Estimates, from a fitted model

Columns: ML-estimated band gap [eV]; ML-estimated maximum zone-centre phonon frequency [cm⁻¹]; ML-estimated atomic volume [Å³]; ML-estimated ΔH_f [eV/atom]; ML-estimated CTE [ppm/°C]
Cu0.1Co0.9PS | 0.39 479 13.9 -0.57 8.8
BN0.99P0.01 | 5.80 1239 6.9 -1.33 2.1
Tl1.995Ca0.005Se3 (R-3m) | 1.07 223 28 -0.24 20.3
As0.1In3.9Se3 | 0.73 214 27 -0.48 16.1
IrTe0.3S1.7 | 0.88 423 18.0 -0.47 7.7
W2CoLa2Ba2S12 (R-3m, #166) | 1.39 451 23 -1.52 13.6
HgS0.9Te0.1 | 0.87 304 26 -0.23 8.1
KGeAuSe3 | 1.90 296 28 -0.57 26.4
Ge0.07TePb0.93 | 0.30 39.9 33 -0.34 20.5
V0.9Mg0.1O2 | 1.01 910 11.7 -2.52 9.0
TlAs2HS7 (P21/c, #14) | 2.21 1104 23 -0.13 21.2
HgSrSbO3 | 2.65 649 18.5 -1.77 15.3
PdCsI2Br | 1.38 232 37 -0.96 35.1
Na2RbP (Fm-3m, #225) | 1.22 170 26 -0.43 35.1
Na2Si2Sr3Te8 | 1.88 369 33 -1.07 21.5
HSeTeYZn | 1.65 1201 23 -1.01 14.1
Rb0.95Cs0.05LiO | 3.53 561 17.3 -1.58 26.8
B0.19Ga0.81P | 2.09 632 18.5 -0.44 5.4
Rb4Ag6Se5 | 1.34 174 27 -0.69 28.6
Gd0.06Eu1.94SiO4 | 2.53 828 14.6 -3.40 10.6
Dy4Cu4Tl2S9 | 1.79 310 21 -1.39 12.2
NaAsP2S6 | 2.54 584 23 -0.50 20.1
Cd0.04Ga0.9Te0.1As0.96 | 1.23 273 23 -0.39 6.6
GdBaAgSe3 | 2.10 181 27 -1.74 14.6
Cu2MnSiTe4 | 1.36 351 27 -0.25 8.5
Fe1.8Al0.2O3 | 2.27 717 10.2 -1.87 9.3
LiY5H2O9 | 5.34 1422 12.0 -3.26 11.6
HoBrO | 5.61 517 19.9 -3.29 16.8
Cs3Bi0.64Sb1.36Br9 | 2.41 209 38 -1.31 34.3
Ga1.94Fe0.06O3 | 4.40 765 10.5 -2.23 6.6
Be0.8Zn0.2O | 7.47 935 7.8 -2.87 7.2
BaHfS0.52Te2.48 | 0.85 276 32 -1.52 14.0